The numbers that follow are not calculations or measurements: all are machine-learned estimates of what the specified method would give. Some random noise has been added.

In the ML-estimated r2SCAN+rVV10 description of Co(0001) on orthorhombic perovskite-type LaScO3(100) with 1/2 ML of B between them (remark: this method failed a lab check: a work of adhesion's change between two substrates), the separation energy per unit area (after relaxation, impurity kept on the side that minimizes the energy) is 1.5 J/m².
For the relaxed work of separation (impurity left on the energetically preferred surface) for an interface holding 3.9e14 atoms/cm² of Cr between Mg(0001) and anti-rutile-type Ti2N(111) (remark: not checked against measurements), the ML-estimated r2SCAN value is about 2.02 J/m².
Estimated neutral binding energy (referenced to the two isolated neutral defects, positive if pairing is favoured) for a single Mn interstitial with the W_i defect as its nearest neighbour in Al2O3 (R-3c) (ML-estimated HSE06): -0.13 eV.
The short answer is that the ML-estimated r2SCAN segregation energy (best interface site versus semiconductor bulk, negative values favour pile-up) for Ga on the Si sublattice where ErSb (rock salt) meets Si(110) (remark: an idealized interface) is -0.77 eV.
Method: ML-estimated r2SCAN; property: segregation energy per dopant atom; structure: B at an interstitial site at the interface of Si(111) with an overlayer of Zn (hcp) (remark: an idealized interface); value: -1.8 eV.
For the pairing energy (isolated neutral defects minus neutral pair, positive if bound) of one Se atom in place of a host O atom as a nearest neighbour of the Se-on-O substitution in polar orthorhombic HfO2, ML-estimated HSE06 yields -0.21 eV.
Going by ML-estimated HSE06, the association energy (energy released on pairing, with all species neutral) for SiGe, ordered as zinc blende (the real alloy is random) containing one Re atom in place of a host Ge atom and substitutional In on the Si site as nearest neighbours should be -0.1 eV.
System: an overlayer of Ni(111) on Ta-ended ε-TaN-type TaN(0001) with 1.0e15 atoms/cm² of H at the buried interface (remark: this method has passed no lab check, and failed one on pairs that react); functional: ML-estimated r2SCAN+rVV10; relaxed separation work: 3.0 J/m².
The ML-estimated HSE06 prediction for the pair binding energy (energy of the isolated neutral defects minus that of the neutral pair) of the As-on-F substitution immediately neighbouring the Pd_i defect in CaF2 (Fm-3m) is about 5.2 eV.
Going by ML-estimated r2SCAN, the segregation energy (final minus initial energy as the dopant leaves the semiconductor interior for the best interface site) for an extra Zn atom between lattice sites placed at the Hf5Si3-on-Ge(001) interface (remark: an idealized interface) should be about -2.45 eV.
Using ML-estimated HSE06, we find that the pair binding energy (neutral charge states, negative if unbound) for rutile TiO2 with Sb on the O sublattice sitting right next to Br substituting for O is 1.34 eV.
This section concerns a complex of Zn substituting for Si and a substitutional S atom at nearest-neighbour separation in silicon, whose binding energy (drop in energy from two distant neutral defects to one neutral pair) in ML-estimated HSE06 is about 2.77 eV.
The ML-estimated HSE06 prediction for the pairing energy (isolated neutral defects minus neutral pair, positive if bound) of the first-neighbour pair formed by the Al interstitial and one Ca atom in place of a host Si atom in SiGe (F-43m) is about 2.80 eV.
Evaluating the segregation energy per atom (most stable interface position minus a position inside the semiconductor) for substitutional Sb on the Si site at the interface between PdAs2 (relaxed from COD 9012346) and Si(001) (remark: an idealized interface) with ML-estimated r2SCAN gives -0.9 eV.
